| Formula | Space group | Case | Functional | Remark | Result |
|---|---|---|---|---|---|
| RbAgCO3 | Ibca, No. 73 | 300 K | ML-r2SCAN | - | phonon thermal conductivity of the isotopically pure crystal 1.13 W m-1 K-1 |
| Mg5Rh4Cu | P4/mmm, No. 123 | - | ML-r2SCAN | - | modulus of elasticity in shear 59 GPa |
| PbBrF | P4/nmm, No. 129 | - | ML-r2SCAN | - | estimated bandgap energy 3.35 eV |
| a-Ti24Ta8O68 | - | - | ML-r²SCAN+rVV10 | a learned potential made the glass | formation energy per atom (E_form) -3.22 eV/atom |
| YGa6 on O-terminated diamond(111) | - | - | ML-r2SCAN | - | areal energy density of the interface -5.03 J m-2 |
| TaGe2/SiGe (100) Schottky contact | - | - | ML-r²SCAN with HSE06 band edges | this method failed a lab check | n-SBH 0.69 eV |
| Ba2MnZrO6 | I4/mmm, No. 139 | - | ML-HSE06 | - | electronic dielectric constant 5.44 |
| InP0.625As0.375/In0.75Ga0.25As0.3125P0.6875 heterostructure, coherently strained to (001)-oriented GaAs0.375Sb0.625 | - | - | ML-HSE06 + SOC | this method failed a lab check | valence band discontinuity ΔE_v (positive if higher in the first layer) -0.02 eV |
| Sc4Ti8As3NO16 | C2221, No. 20 | scandium vacancy diffusion, ion charge: 2, path: the easiest | ML-r²SCAN+rVV10 on a learned potential's paths | - | activation energy for migration 1.86 eV |
| amorphous SiO2/HfO2 with an oxide layer of 75% Li and 25% Ga | - | - | ML-r2SCAN | a learned potential made the glass; this method failed a lab check; the HfO2 is largely crystalline | ΔV_th -0.702 V |
| Te4H6FI3Zn | I-42d, No. 122 | - | ML-r²SCAN and r²SCAN+rVV10 | - | electronic dielectric constant 5.71 |
| Zn (10-10)/ML SnSe2 | - | - | ML-r²SCAN+rVV10 with HSE06 band edges | this method failed a lab check | n-SBH 0.06 eV |
| rhombohedral PrAlO3 (01-12)/tetragonal BiOF (001) | - | - | ML-r²SCAN+rVV10 | this method failed a lab check | ideal work of separation (W_sep) 1.23 J m-2 |
| orthorhombic BaTiO3 (100)/c-BN (110) | - | - | ML-r²SCAN+rVV10 | this method failed a lab check | ideal work of separation (W_sep) 1.24 J m-2 |
| (001) Mn2Al8Fe4P3W3 surface | Pm, No. 6 | - | ML-r2SCAN | - | energy of fluorine adsorption with the regularized-restored SCAN (r²SCAN) functional -1.84 eV |
| Pb (100)/ML Bi2Te3 | - | - | ML-r²SCAN+rVV10 with HSE06 band edges | this method failed a lab check | n-SBH -0.73 eV |
| NbN/ZnTe (110) Schottky contact | - | - | ML-r2SCAN | - | areal energy density of the interface 0.59 J m-2 |
| AlAs/GaSb0.5P0.5 heterostructure, coherently strained to (001)-oriented Si0.5Ge0.5 | - | - | ML-HSE06 + SOC | this method failed a lab check | conduction band discontinuity ΔE_c (positive if higher in the second layer) 0.29 eV |
| LaLu0.75Al0.25O3/BiYO3 heterostructure, coherently strained to (001)-oriented Sr0.5Ca0.5SnO3 | - | - | an ML model of a dielectric-dependent hybrid + SOC | this method failed a lab check | valence band discontinuity ΔE_v (positive if higher in the first layer) -0.66 eV |
| AuCu3-type TmIn3 (110)/hexagonal Pr (0001) | - | - | ML-r²SCAN+rVV10 | this method failed a lab check | ideal work of separation (W_sep) 2.18 J m-2 |
| Sc5SnAs6 | C2/m | - | ML-r2SCAN | - | bulk modulus 87 GPa |
| R-3m KYS2(0001) on Pm-3m SmRh(110), fit 2 | - | - | ML-r²SCAN+rVV10 | this method failed a lab check | ideal work of separation (W_sep) 0.32 J m-2 |
| Ga9Ag6Bi14Sb7Te24Se9 | C2/m | - | ML-r²SCAN+rVV10, without spin-orbit coupling, over all directions | - | electron band mass 0.212 m_e |
| MoCoRuO6 | P312, No. 149 | 300 K | ML-r²SCAN+U | - | phonon thermal conductivity of the isotopically pure crystal 7.2 W m-1 K-1 |
| Th2Se3 | P42/nmc | - | ML-optB86b-vdW | - | formation enthalpy -1.71 eV/atom |
| Mo | Im-3m, No. 229 | isolated Zr impurity | ML-r2SCAN | - | impurity solution energy relative to its pure element -0.18 eV |
| RuRh2Pt6 | C2/m, No. 12 | - | ML-r2SCAN | - | intraband plasma frequency 5.67 eV |
| Ca4Ta6O19 | I23, No. 197 | molybdenum substituting for tantalum | an ML model of the study of a defect (r²SCAN, against HSE06's band edges) | further charges may be stable | defect formation energy E_f (E_F at midgap, most favorable chemical potentials) -0.35 eV |
| a-Ge21.8Sc11.5La5.2Zr1.2O39.2N21.1 | - | - | ML-r2SCAN | a learned potential made the glass | static relative permittivity 16.1 |
| a-Ta17.9Ti8.2Te4.2O69.7 | - | - | ML-r²SCAN with HSE06's shift | a learned potential made the glass; this method failed a lab check | estimated Tauc gap 4.18 eV |
| Rb2Mg3GeAs4 | C222, No. 21 | - | ML-r²SCAN+rVV10 | - | formation enthalpy -0.66 eV/atom |
| Rh9S8 | Fm-3m, No. 225 | - | ML-r2SCAN | - | formation enthalpy -0.55 eV/atom |